Estimated by a model fitted to DFT

ML-estimated DFT-HSE06 run on diamond cubic Si, Co_Si-Mo_Si pair finished: binding energy (positive if they attract) (between neutral defects) = 1.19 eV
ML-estimated DFT-r2SCAN run on 4H-SiC, diffusion of the Zr_Si-V_Si complex, charge state 0 finished: migration barrier = 5.05 eV